Estimated by a model fitted to DFT

| formula | space group | system | functional | binding energy (positive if they attract) (Fermi level at the conduction band's bottom) [eV] |
|---|---|---|---|---|
| GaInO$_{4}$Zn | P2/m, #10 | Zn-on-Ga antisite defect complexed with a substitutional Ta impurity at the Zn site (Zn$_{Ga}$–Ta$_{Zn}$), alloy in an ordered configuration | ML-estimated HSE06 | 0.54 |